| Crystal | Symmetry | Case | Functional | Lattice thermal conductivity without isotope scattering [W/m-K] |
|---|---|---|---|---|
| NaLiSe | Pnma | temp. 300 K | ML-r2SCAN | 3.22 |